These calculated values have been blurred a little, so none is exact.

The entry for Mg on Si's site next to a vacancy of Si in 4H-SiC (P63mc) (remark: Mg_Si–v_Si can rearrange into a lower defect; v_Si can rearrange into a lower defect) records the approximate r²SCAN binding energy ((Mg_Si-v_Si)• from Mg_Si• + v_Si×, positive means attraction) as 0.48 eV.
In the approximate r²SCAN description of the nitrogen–titanium complex (N_O–Ti_Hf) in HfSiO4 (#141), the binding energy ((N_O-Ti_Hf)′′′ from N_O′ + Ti_Hf′′, positive means attraction) is about -0.7 eV.
Property: binding energy ((Ag_Zn-Cl_S)× from Ag_Zn′ + Cl_S•, positive means attraction); system: the silver–chlorine complex (Ag_Zn–Cl_S) in zinc-blende ZnS (#216); approximate HSE06 value: about 0.9 eV.
The approximate r²SCAN binding energy ((O_i-O_i)× from O_i× + O_i×, positive means attraction) for the oxygen–oxygen complex (O_i–O_i) in diamond-cubic Ge is about 0.29 eV.
Checked the approximate HSE06 binding energy (Fermi level in the middle of the gap, positive means attraction) for the zinc–zinc complex (Zn_Sn–Zn_Sn) in rutile SnO2 (remark: the host may rearrange around Zn_Sn–Zn_Sn(-1)) and got 0.78 eV.
